Estimated by a model fitted to DFT

According to ML-predicted HSE, Ge_In-W_In in InP has a binding energy (positive if they attract) (Ge_In(+1) + W_In(+2) → Ge_In–W_In(+3)) of -0.51 eV. At the ML-estimated HSE level, Lu_Ga-Ni_i in GaAs shows a binding energy (positive if they attract) (between neutral defects) of 0.17 eV. At the ML-HSE level, Ga_Si-H_i in alpha-quartz SiO2 (#154) shows a binding energy (positive if they attract) (Ga_Si(-1) + H_i(-1) → Ga_Si–H_i(-2)) of -0.81 eV. At the ML-estimated HSE level, Nb_Hf-Y_Hf in ferroelectric orthorhombic HfO2 shows a binding energy (positive if they attract) (Fermi level at the conduction band's bottom) of -0.45 eV.